Machine-learning estimates, not calculations

At the surrogate r²SCAN+rVV10 level, P42/mnm TiO2(110) on I4/mmm Ba2HfS4(110) shows an ideal work of separation of 1 J m⁻².
At the surrogate r²SCAN+rVV10 level, Ba2ZrS4(001) [I4/mmm] with a pentamolybdenum trisilicide (100) [I4/mcm] overlayer (remark: this method failed a lab check: work of separation) shows an ideal work of separation of 1.8 J m⁻².
According to surrogate r²SCAN+rVV10, copper dialuminide (101) [I4/mcm] with a MnIr(112) [P4/mmm] overlayer has an ideal work of separation of 3.9 J m⁻².
According to surrogate r²SCAN+rVV10, copper gallium oxide (11-20) [R-3m] with a vanadium nitride (100) [Fm-3m] overlayer (remark: this method failed a lab check: work of separation) has an ideal work of separation of 1.4 J m⁻².
According to surrogate r²SCAN+rVV10, the zinc fluoride (110)–lead(001) interface (remark: this method failed a lab check: a work of adhesion's change between two substrates) has an ideal work of separation of 0.4 J m⁻².
At the surrogate r²SCAN+rVV10 level, barium zinc oxysulfide (010) [Cmcm] with a strontium sulfide (100) [Fm-3m] overlayer shows an ideal work of separation of 0.3 J m⁻².
At the surrogate r²SCAN+rVV10 level, lead zirconate (001) [Pbam] with a Cu2CdSiTe4(001) [I-42m] overlayer shows an ideal work of separation of 0.8 J m⁻².
According to surrogate r²SCAN+rVV10, Ba3P4(110) [Fdd2] with a dimolybdenum nitride (001) [I41/amd] overlayer (remark: this method failed a lab check: work of separation) has an ideal work of separation of 1.4 J m⁻².
According to surrogate r²SCAN+rVV10, Cu15Si4(110) [I-43d] with a Ti5Se4(100) [I4/m] overlayer has an ideal work of separation of 1.4 J m⁻².
According to surrogate r²SCAN+rVV10, the C49-structured titanium disilicide (001)–niobium(110) interface (remark: this method has passed no lab check, and failed one on pairs that react) has an ideal work of separation of 4.2 J m⁻².
According to surrogate r²SCAN+rVV10, iron diarsenide (010) [Pnnm] with a nickel carbide (01-12) [R-3c] overlayer (remark: this method failed a lab check: work of separation) has an ideal work of separation of 2.9 J m⁻².
According to surrogate r²SCAN+rVV10, osmium monosilicide (110) [P213] with a lanthanum vanadate (001) [P21/c] overlayer has an ideal work of separation of 1.2 J m⁻².